Sr3CeMg2Hg2 (No. 127), pair of Mg_Sr and Sr_Mg antisite defects, charge: 0 | ML-DFT (r2SCAN) | energy to exchange two nearby atoms: 0.8 eV
amorphous SiO2/HfO2 interface modified by an oxide layer of 75 at.% Ti and 25 at.% Pb on a cation basis | ML-DFT (r2SCAN) (remark: a learned potential made the glass; this method failed a lab check; the HfO2 is largely crystalline) | threshold shift: -0.30 V